Estimates for ideal, clean interfaces

ML-estimated r²SCAN+rVV10 gives P63/mmc InSe(0001) on I4/mcm TlInTe2(211) an interfacial work of separation of 0.24 J/m2.
ML-estimated r²SCAN+rVV10 predicts that Nb$_5$Se$_4$ (110) [I4/m]/Ni$_2$Si (101) [Pnma] has an interfacial work of separation of 1.93 J/m2.
ML-estimated r²SCAN+rVV10 predicts that TaB$_2$ (0001) [P6/mmm]/Pb (100) [Fm$\bar{3}$m] has an interfacial work of separation of 2.57 J/m2.
ML-estimated r²SCAN+rVV10 predicts that Im-3m W(110) on Pm-3m KMgF3(110) (remark: this method failed a lab check: work of separation) has an interfacial work of separation of 0.7 J/m2.
ML-estimated r²SCAN+rVV10 gives Pm-3m ZrRh3(111) on Fm-3m Al(110) an interfacial work of separation of 3.89 J/m2.
ML-estimated r²SCAN+rVV10 predicts that Pt (111) [Fm$\bar{3}$m]/KLaTe$_2$ (10$\bar{1}$4) [R$\bar{3}$m] (remark: this method failed a lab check: work of separation) has an interfacial work of separation of 1.63 J/m2.
ML-estimated r²SCAN+rVV10 gives Ag$_3$PSe$_4$ (010) [Pmn2$_1$]/CdAs$_2$ (100) [I4$_1$22] an interfacial work of separation of 0.56 J/m2.
ML-estimated r²SCAN+rVV10 predicts that F-43m ZnSe(111)B on P-3m1 Ge2As2Te5(0001) has an interfacial work of separation of 0.41 J/m2.
ML-estimated r²SCAN+rVV10 gives Fm-3m Ca(100) on P4/mmm NbRu(111) an interfacial work of separation of 2.94 J/m2.
ML-estimated r²SCAN+rVV10 predicts that ThSe (100) [Fm$\bar{3}$m]/MoO$_2$ (001) [P4$_2$/mnm] has an interfacial work of separation of 2.49 J/m2.
ML-estimated r²SCAN+rVV10 gives YAg (110) [Pm$\bar{3}$m]/HfRu (110) [Pm$\bar{3}$m] an interfacial work of separation of 3.01 J/m2.
ML-estimated r²SCAN+rVV10 predicts that Fm-3m CaF2(111) on P63/mmc CuScO2(10-10) has an interfacial work of separation of 0.97 J/m2.